Calculated results with some random noise added

Within approximate HSE06 hybrid DFT, a nearest-neighbor Ga_Si–Fe_i pair in diamond cubic silicon [#227] (remark: at or just beyond a band edge in HSE06) is found to have a (0/-) charge transition level above the VBM of 1.13 eV.

Within approximate HSE06 hybrid DFT, a nearest-neighbor Ti_Hf–V_Hf pair in o-hafnia [#29] (remark: the host may rearrange around Ti_Hf–v_Hf(-1); Ti_Hf–v_Hf can rearrange into a lower defect) is found to have a (-/2-) charge transition level above the VBM of 1.88 eV.